Surrogate-model predictions

Task: estimate the ML-estimated r2SCAN+rVV10 result for TlI(001) on an AuI(001) substrate.
Answer: work per unit area to separate the interface into two free surfaces 0.21 J m-2